## AuIn₅Se₈ in Pca2₁
ML-r2SCAN shifted to the HSE06 gap results
η_max of an ideal 0.5 μm thick solar cell (direct transitions only): 25.9 %

## TlSrSeBr in R3m
ML-r2SCAN+rVV10 shifted to the HSE06 gap results
η_max of an ideal 0.5 μm thick solar cell (direct transitions only): 1.7 %

## C₃H₈N₄O₂Te in P2₁/c
ML-r2SCAN+rVV10 shifted to the HSE06 gap results
η_max of an ideal 0.5 μm thick solar cell (direct transitions only): 0.1 %

## Ba₂LaNbO₆ in C2/m
ML-r2SCAN shifted to the HSE06 gap results
η_max of an ideal 0.5 μm thick solar cell (direct transitions only): 0.0 %

## RaSnN₂ in I-42d
ML-r2SCAN shifted to the HSE06 gap results
η_max of an ideal 0.5 μm thick solar cell (direct transitions only): 16.5 %

## MnZn₂P₂ in P-4m2
ML-r2SCAN+rVV10 shifted to the HSE06 gap results
η_max of an ideal 0.5 μm thick solar cell (direct transitions only): 17.2 %

## MnClF in P4/nmm
ML-r2SCAN+rVV10 shifted to the HSE06 gap results
η_max of an ideal 0.5 μm thick solar cell (direct transitions only): 0.1 %

## AlTaO₄ in Pbcn
ML-r2SCAN shifted to the HSE06 gap results
η_max of an ideal 0.5 μm thick solar cell (direct transitions only): 0.0 %

## K2CoCl2F4 in C2/m
ML-r2SCAN+U shifted to the HSE06 gap results
η_max of an ideal 0.5 μm thick solar cell (direct transitions only): 6.7 %

## PaI₄F in P6₂22
ML-r2SCAN+rVV10 shifted to the HSE06 gap results
η_max of an ideal 0.5 μm thick solar cell (direct transitions only): 15.9 %

## Na₂NiBr₂F₂ in P1
ML-r2SCAN+U shifted to the HSE06 gap results
η_max of an ideal 0.5 μm thick solar cell (direct transitions only): 0.1 %

## BaLaAgTe₂Se in Cmcm
ML-r2SCAN+rVV10 shifted to the HSE06 gap results
η_max of an ideal 0.5 μm thick solar cell (direct transitions only): 12.9 %

## C₂₀H₁₈Br₂Cl₂O₆Pd in P-1
ML-r2SCAN+rVV10 shifted to the HSE06 gap results
η_max of an ideal 0.5 μm thick solar cell (direct transitions only): 0.8 %

## Na₅TcO₅ in C2/m
ML-r2SCAN shifted to the HSE06 gap results
η_max of an ideal 0.5 μm thick solar cell (direct transitions only): 22.9 %

## RbK₂PbF₈ in P2/m
ML-r2SCAN shifted to the HSE06 gap results
η_max of an ideal 0.5 μm thick solar cell (direct transitions only): 0.1 %

## Gd₂CI₂ in P-3m1
ML-r2SCAN+rVV10 shifted to the HSE06 gap results
η_max of an ideal 0.5 μm thick solar cell (direct transitions only): 19.8 %

## LiGaSi2O6 in C2/c
ML-r2SCAN shifted to the HSE06 gap results
η_max of an ideal 0.5 μm thick solar cell (direct transitions only): 0.0 %

## Na₃BO₃ in I4₁
ML-r2SCAN shifted to the HSE06 gap results
η_max of an ideal 0.5 μm thick solar cell (direct transitions only): 0.0 %

## Li₆FeWO₇ in C2
ML-r2SCAN+U shifted to the HSE06 gap results
η_max of an ideal 0.5 μm thick solar cell (direct transitions only): 5.7 %

## KScIn₂Cl₆ in R-3
ML-r2SCAN+rVV10 shifted to the HSE06 gap results
η_max of an ideal 0.5 μm thick solar cell (direct transitions only): 0.0 %

## KRb₃Na₄YBr₁₁ in P-1
ML-r2SCAN+rVV10 shifted to the HSE06 gap results
η_max of an ideal 0.5 μm thick solar cell (direct transitions only): 0.0 %

## GdY2H6Cl3 in R-3m
ML-r2SCAN+rVV10 shifted to the HSE06 gap results
η_max of an ideal 0.5 μm thick solar cell (direct transitions only): 7.5 %

## Ra2PuPoO6 in C2/m
ML-r2SCAN shifted to the HSE06 gap results
η_max of an ideal 0.5 μm thick solar cell (direct transitions only): 6.4 %

## BaSi(PO4)2 in P-3
ML-r2SCAN shifted to the HSE06 gap results
η_max of an ideal 0.5 μm thick solar cell (direct transitions only): 0.0 %